Estimated by a model fitted to DFT

monoclinic HfO2, 1NN complex of La substituting for Hf with interstitial Mn by estimated HSE06 => binding energy of the neutral pair 3.25 eV